According to ML-r²SCAN+rVV10, orthorhombic Cs1 Fr2 Ga1 P2 in #18 (temperature: 300) has a mean lattice thermal conductivity with one isotope of each element at 300 K by the Boltzmann equation in r2SCAN of 0.44 W/(m K).

At the ML-r²SCAN+rVV10 with HSE06 band edges level, a Sc2C(0001) (P-3m1)/SrN2O6(111) (Pa-3) stack (remark: this method failed a lab check) shows an electron barrier of 0.92 eV.

At the ML-DFT-HSE06 level, a vacancy on the S sublattice in monoclinic Bi1 C1 Cu1 S1 in #14 (remark: further charges may be stable) shows a transition level above valence band (+1/0) of 0.33 eV.

According to ML-r²SCAN+rVV10 with HSE06 band edges, a Rh(001)/Li-terminated LiAlO2(101) (γ-LiAlO2 structure) stack has an electron barrier of 2.84 eV.

At the ML-DFT-r2SCAN level, monoclinic KVO2(CO4)·3H2O in #4 shows an estimated band gap of 3.09 eV.

According to ML-DFT-r2SCAN, Nd3Sm3AlGaPo6O6 in C2/m (remark: without LO-TO splitting) has a highest zone-center phonon frequency of 669 cm-1.

According to ML-RPBE, the (010) surface plane of orthorhombic N4 Si1 Sn1 Zn2 in #31 has an adsorption energy of O by RPBE of 2.40 eV.

At the ML-r²SCAN+rVV10 level, a TiN(100) contact to 1L-h-BN shows a unrelaxed work of separation of 0.41 J/m².

At the ML-r²SCAN+rVV10 level, CuY10HfON11 in R-3m shows a bulk modulus of 170 GPa.

According to ML-DFT-r2SCAN, BeSiO3 in C222 has a mean electron effective mass of 0.53 m_e.

According to ML-DFT-r2SCAN, a crystalline W3TiN4 gate on HfO2, interfacial oxygen 2 nm⁻² (remark: a learned potential made the glass; this method failed a lab check) has an effective work function of 4.20 eV.

At the ML-r²SCAN+rVV10 level, a-W0.33Zn0.29Sn0.21Ge0.17O2.04 (remark: a learned potential made the glass) shows a density of 5.87 g/cm³.